- Ni3Er2B6 in Cmmm: ML-r²SCAN, quasi-harmonic to first order r²SCAN orientation-averaged coefficient of linear thermal expansion at 300 K 8 10⁻⁶/K
- NiLiK2Cl6 in P-3m1: ML-HSE06 hybrid DFT predicted E_gap 0.0 eV
- Hf4Be5Si3 in Pm: ML-r2SCAN meta-GGA rigidity modulus 134 GPa
- Pr2Rb3Cl7 in I4/mmm: ML-HSE06 hybrid DFT (remark: 4f levels left out) predicted E_gap 0.0 eV
- AuAg3La4(100) surface in Pm: ML-r2SCAN meta-GGA electron work function 2.9 eV
- Be4Al7CrO16 in Pm, (001) surface, from the bulk band edges: ML-HSE06 hybrid DFT ionization energy 7.8 eV
- YPd3 on AlAs(110): ML-r2SCAN meta-GGA interfacial energy 0.4 J m-2
- Pt9LaSr2 in R-3m, Pt–Sr antisite pair, charge: 0: ML-r2SCAN meta-GGA close anti-site pair energy 3.6 eV
- I4/mmm WSi2 (001)/P63mc CdSe (10-10) stack: ML-r²SCAN+rVV10 (remark: this method failed a lab check) work of separation W_sep 1.1 J m-2
- BaAs2O6 in C2/m: ML-HSEsol ΔHf -1.9 eV/atom
- PdH2S4O14 in P21/c: ML-r²SCAN+rVV10 electron band mass 29 m_0
- Ni(NO3)2 in R-3: ML-r²SCAN+U+rVV10 ΔHf -0.6 eV/atom
- amorphous Ni63P13Li16Zr8: ML-r2SCAN meta-GGA (remark: a learned potential made the glass) formation energy per atom -0.3 eV/atom
- VZn in Pmmn, (101) surface: ML-r²SCAN+U+rVV10 surface energy γ 2.2 J m-2
- HfCaNa2Te4 in P2/m: ML-r²SCAN+rVV10 electron band mass 0.4 m_0
- ZnLuPO in R-3m: ML-HSE06 hybrid DFT predicted E_gap 1.9 eV
- BaY2Cu3Si7Pt3 in P-4: ML-r²SCAN, from the Fermi surface average unscreened plasma frequency 3.6 eV
- amorphous Si55Al23Li18Ba4 oxide: ML-r²SCAN+rVV10 (remark: a learned potential made the glass) mass density ρm 2.5 g/cm³
- amorphous P51Si44Ni5 oxide: ML-r²SCAN+rVV10 (remark: a learned potential made the glass) mass density ρm 2.5 g/cm³
- IrCr8Al4Ce2F45 in C2/m: ML-r2SCAN meta-GGA ΔHf -3.3 eV/atom
- a-Si–Sb–Se (32 at.% Si, 23 at.% Sb and 45 at.% Se): ML-r²SCAN+rVV10 (remark: a learned potential made the glass) formation energy per atom -0.2 eV/atom
- CdSnSbP in Cc, In on Cd's site: ML-r²SCAN+rVV10 with HSE06 band edges (remark: further charges may be stable) (1+/0) thermodynamic transition level above the valence band edge 0.6 eV
- TiSe2O6 in R3: ML-r²SCAN+rVV10 predicted E_gap 2.8 eV
- VMn2NiP2 in Pmc21: ML-r2SCAN meta-GGA bulk modulus 129 GPa